Predictions of a model fitted to DFT for possibly hypothetical materials

- ordered In0.5Ga0.5Se0.5S0.5 (P1, No. 1): ML-GW (G0W0@r2SCAN) predicted bandgap energy 2.17 eV
- amorphous Ni63Si21Zr16: ML-r2SCAN (remark: a learned potential made the glass; the modulus is about 15% above a fully relaxed glass's) Young's modulus (Y) 133 GPa
- LaSb7C2 (Pmmm, No. 47): ML-r2SCAN (remark: without LO-TO splitting) highest-frequency Γ mode without LO–TO splitting 1048 cm⁻¹
- LaSF(001) [P4/nmm] grown on LiNbO2(0001) [P6_3/mmc]: ML-r2SCAN+rVV10 with HSE06 band edges valence band offset of the film with respect to the substrate -2.67 eV
- Ac2BiO2 (Cmce, No. 64), (3 1 0) slab: ML-r2SCAN surface energy per unit area 0.73 J m⁻²
- BT2 (BaTi2O5) (Cmce, No. 64), Sb dopant on a Ti site, at the chemical potential limit most favorable to the defect: ML-r2SCAN with HSE06 band edges (remark: further charges may be stable) defect formation energy E^f for a mid-gap Fermi level -0.63 eV
- ThSe(100) [Fm-3m]/GeSe(100) [Pnma] contact, lattice match 3: ML-r2SCAN+rVV10 with HSE06 band edges (remark: this method failed a lab check) n-SBH 0.19 eV
- Gd2Hf2Si (Immm, No. 71), (0 1 0) slab: ML-RPBE E_ads of OH (RPBE) -2.22 eV
- LuSc2N3 (P-3m1, No. 164): ML-r2SCAN κL (avg., isotopically pure, 300 K, r2SCAN-BTE) 18.2 W m-1 K-1
- Zn16Sn16O47S (P1, No. 1): ML-r2SCAN K0 164 GPa
- Bi14O20(SO4) (Cm, No. 8): ML-HSE06 high-frequency dielectric constant ε∞ 4.79
- C6H16FeN2O6V2 (P-1): ML-r2SCAN+rVV10 me* 18.7 m_0
- KSc2FeO5 (R-3, No. 148): ML-r2SCAN+rVV10 me* 20.1 m_0
- ScCrN2 (R-3m, No. 166): ML-r2SCAN high-frequency dielectric constant ε∞ 10.8
- Rb2GaAsO4 (Pbcn, No. 60): ML-r2SCAN+rVV10 ΔHf -1.87 eV atom⁻¹
- LaPt4Sn12 (Im-3, No. 204): ML-r2SCAN average linear thermal expansion coefficient at 300 K 11.4 10⁻⁶/K
- HfW17Se36 (P-6m2), (11-23) surface: ML-r2SCAN+rVV10 WF 4.98 eV
- Cd0.9375Mg0.0625S/InP on InP(001): ML-HSE06 + spin-orbit coupling (remark: this method failed a lab check) valence band offset of the first layer with respect to the second layer -0.93 eV
- YScO3/LaSc0.25Al0.75O3 (substrate: CaZr0.5Ge0.5O3(001)): an ML model of a dielectric-dependent hybrid + spin-orbit coupling (remark: this method failed a lab check) conduction band offset of the second layer with respect to the first layer -0.79 eV
- amorphous Zn83W17 oxide: ML-r2SCAN+rVV10 (remark: a learned potential made the glass) Young's modulus (Y) 74 GPa
- Ba2Ca3Ag5Bi3Sb2Te15 (C2): ML-r2SCAN+rVV10 predicted bandgap energy 0.60 eV
- Y4SbTeSe2 (P2/m, No. 10): ML-r2SCAN+rVV10 G-modulus 40.9 GPa
- Be3SnAs2Ba2 (P-4m2, No. 115): ML-r2SCAN ΔHf -0.62 eV atom⁻¹
- ordered Mg0.5Cd0.5Te (Pmc2_1, No. 26), interstitial Li, at the chemical potential limit most favorable to the defect: ML-r2SCAN+rVV10 with HSE06 band edges (remark: further charges may be stable) defect formation energy E^f for a mid-gap Fermi level 0.24 eV